Crystal, Symmetry, Case, Method, Remark, Result
"InP/GaAs₀.₁₈₇₅P₀.₈₁₂₅ heterostructure, pseudomorphic on GaAs(001)", -, -, ML-HSE06+SOC, this method failed a lab check, valence band offset (InP relative to GaAs₀.₁₈₇₅P₀.₈₁₂₅) -0.05 eV
amorphous As18Ge30Se37Te15, -, -, ML-r²SCAN with HSE06's shift, a learned potential made the glass; this method failed a lab check, predicted optical gap E_opt from Tauc extrapolation 0.95 eV
MgTeO3, R-3, "(12-32) surface, from the bulk band edges", ML-r2SCAN meta-GGA, -, ionization potential 6.22 eV
amorphous C₂₆H₁₁Sn₆₃ (ρ = 2.248 g/cm³), -, -, ML-r2SCAN meta-GGA, a learned potential made the glass, εs 21.1
Zn5SnPtSe8S, C2/m, at 300 K, ML-r²SCAN+rVV10, -, isotopically pure κph 4.6 W m-1 K-1
Na₂ZnPd₂O₆, C2/m, -, ML-r2SCAN meta-GGA, -, electron band mass 1.76 m₀
two-layer Mg(OH)₂, -, -, ML-r²SCAN+rVV10, this method failed a lab check, interfacial work of separation 0.553 J/m²
amorphous As30Ge10Mg13Te47, -, -, ML-r²SCAN+D3, a learned potential made the glass, predicted electronic gap not counting tail states 1.22 eV
1L-SnS₂/Ti₂CCl₂, -, -, ML-r²SCAN+rVV10, -, unrelaxed W_sep 0.23 J/m²
cubic YMg(100) on a zircon-type TaBO₄(110) substrate, -, -, ML-r²SCAN+rVV10 with HSE06 band edges, this method failed a lab check, φBn 0.81 eV
TbTaO4, C2/c, at 300 K, ML-r2SCAN meta-GGA, -, isotopically pure κph 5.7 W m-1 K-1
Li4WO5, P-1, (01-2) surface, ML-r2SCAN meta-GGA, -, γ_surf 0.72 J/m²
Y₃Ga₃Al, Cmcm, -, "ML-r²SCAN, quasi-harmonic to first order", -, average linear CTE at room temperature (r2SCAN) 12.3 ppm/K
"Hg₀.₂₅Mg₀.₇₅Se₀.₇₅Te₀.₂₅/GaSb heterostructure, pseudomorphic on GaP₀.₁₈₇₅Sb₀.₈₁₂₅(110)", -, -, ML-HSE06+SOC, this method failed a lab check, valence band offset (Hg₀.₂₅Mg₀.₇₅Se₀.₇₅Te₀.₂₅ relative to GaSb) -1.58 eV
"Ca₀.₅Pb₀.₅GeO₃/Y₀.₅Bi₀.₅ScO₃ heterostructure, pseudomorphic on AgNbO₃(001)", -, -, an ML model of a dielectric-dependent hybrid+SOC, this method failed a lab check, valence band offset (Ca₀.₅Pb₀.₅GeO₃ relative to Y₀.₅Bi₀.₅ScO₃) -0.25 eV
"a-SiO₂/(Sr,Tl)Ox/a-HfO₂ (Sr:Tl = 50:50 in the interlayer)", -, -, ML-r2SCAN meta-GGA, a learned potential made the glass; this method failed a lab check; the HfO2 is largely crystalline, ΔVth -1.177 V